Properties predicted by machine learning (not first-principles results):

| Formula | Space group | Functional | Remark | Predicted VBM–CBM gap [eV] |
|---|---|---|---|---|
| Ra3P2S8 | P-3m1 | ML-r2SCAN+rVV10 | - | 2.29 |
| SrMoB$_{4}$ | P6/mmm, hexagonal | ML-r2SCAN | - | 0.00 |
| Nd$_{3}$SiN$_{3}$ | P2$_{1}$/m, monoclinic | ML-PBEsol | 4f levels left out | 0.00 |
| Ga5Ge2Bi | P21/c | ML-r2SCAN | - | 0.00 |
| AgCrTiS$_{4}$ | P2$_{1}$/m, monoclinic | ML-r2SCAN | - | 0.40 |
| Gd$_{2}$Be$_{8}$V$_{2}$Pt | P3m1, trigonal | ML-OFR2 | - | 0.00 |
| Ba$_{6}$Ge$_{5}$As$_{2}$ | Pmmn, orthorhombic | ML-r2SCAN | - | 0.04 |
| Ca$_{9}$Ni$_{7}$Sn$_{8}$ | F$\bar{4}$3m, cubic | ML-r2SCAN | - | 0.00 |
| CdTc$_{2}$O$_{8}$ | P6$_{3}$cm, hexagonal | ML-r2SCAN+rVV10 | - | 3.55 |
| Ga$_{14}$O$_{20}$(SO$_{4}$) | Cm, monoclinic | ML-r2SCAN | - | 3.01 |
| Mn3V2MoO9 | I41/amd | ML-r2SCAN+U+rVV10 | - | 0.94 |
| SrAgBiF$_{6}$ | P4$_{2}$nm, tetragonal | ML-r2SCAN | - | 3.85 |
| Ta$_{4}$Si | C2, monoclinic | ML-r2SCAN | - | 0.00 |
| Ti$_{3}$V$_{2}$Ga$_{3}$ | P6$_{3}$/mcm, hexagonal | ML-r2SCAN | - | 0.00 |
| RbAc$_{2}$CuTeSe$_{3}$ | Cmcm, orthorhombic | ML-r2SCAN+rVV10 | - | 1.50 |
| Mg$_{4}$SAl$_{3}$ | P2$_{1}$2$_{1}$2, orthorhombic | ML-r2SCAN | - | 0.00 |
| Y$_{9}$Sb$_{12}$Ir$_{4}$Os$_{2}$Ru$_{3}$ | P3m1, trigonal | ML-r2SCAN | - | 0.00 |
| ZrMg$_{4}$Zn$_{2}$In | P4/mmm, tetragonal | ML-r2SCAN | - | 0.00 |
| Ca$_{4}$BiO(BO$_{3}$)$_{3}$ | Cm, monoclinic | ML-r2SCAN+rVV10 | - | 3.97 |
| La$_{2}$In$_{5}$Au$_{3}$ | Cmc2$_{1}$, orthorhombic | ML-r2SCAN | - | 0.00 |
| BaPt$_{5}$Si$_{2}$ | Immm, orthorhombic | ML-r2SCAN | - | 0.00 |
| TiCoGa$_{5}$ | C2, monoclinic | ML-r2SCAN | - | 0.00 |
| Cs4Mg4AlH15 | C2/m | ML-r2SCAN | - | 3.42 |
| Mg8Hg4Cd4SeS15 | Cm | ML-r2SCANh | - | 2.41 |